Estimates for ideal, clean interfaces

Calculations on I4/mcm Zr2Ni(101) on P63/mmc VP(10-10) with estimated r2SCAN+rVV10 yield an interface separation energy of 3.9 J/m². Calculations on Pnma NiSi(001) on Cmcm La3TaO7(110) with estimated r2SCAN+rVV10 (remark: this method failed a lab check: work of separation) yield an interface separation energy of 1.38 J/m². With estimated r2SCAN+rVV10, we obtain for the V₃Sb(110)/Cu₃Al(100) interface an interface separation energy of 4.03 J/m². Calculations on the Pd₂Si(11-21)/MgAu(110) interface with estimated r2SCAN+rVV10 yield an interface separation energy of 2.35 J/m². Calculations on Pm-3n Nb3Pt(110) on Pm-3m Sr3BiN(110) with estimated r2SCAN+rVV10 (remark: this method failed a lab check: work of separation) yield an interface separation energy of 2.8 J/m². With estimated r2SCAN+rVV10, we obtain for the Nb₃B₄(001)/NiF₂(110) interface (remark: this method failed a lab check: work of separation) an interface separation energy of 1.31 J/m². With estimated r2SCAN+rVV10, we obtain for the RuAl(110)/Sr₂Nb₅O₉(001) interface an interface separation energy of 1.85 J/m². Calculations on I4/mmm Pa(110) on Pm-3m BaNbO3(100) with estimated r2SCAN+rVV10 yield an interface separation energy of 2.95 J/m². Calculations on the BaSrTi₂O₆(110) [perovskite (100)]/LaCuOS(102) interface with estimated r2SCAN+rVV10 yield an interface separation energy of 1.49 J/m². Calculations on the Pd₃Sn(100)/WSi₂(110) interface with estimated r2SCAN+rVV10 yield an interface separation energy of 4.08 J/m². Calculations on the SiTe₂(0001)/bcc W(111) interface with estimated r2SCAN+rVV10 yield an interface separation energy of 2.8 J/m². Calculations on the HfMo₂(110)/monoclinic BiVO₄(010) interface with estimated r2SCAN+rVV10 (remark: this method failed a lab check: work of separation) yield an interface separation energy of 3 J/m². Calculations on Fm-3m PaAs(100) on Pn-3m Cu2O(110) with estimated r2SCAN+rVV10 (remark: this method failed a lab check: work of separation) yield an interface separation energy of 2.3 J/m². With estimated r2SCAN+rVV10, we obtain for the LaTe(100)/AuSn(10-11) interface an interface separation energy of 1.42 J/m². Calculations on the MoP(10-10)/LaScO₃(001) interface with estimated r2SCAN+rVV10 (remark: this method failed a lab check: work of separation) yield an interface separation energy of 1.36 J/m². With estimated r2SCAN+rVV10, we obtain for the MgAs₄(100)/ZnSe(110) interface an interface separation energy of 0.54 J/m².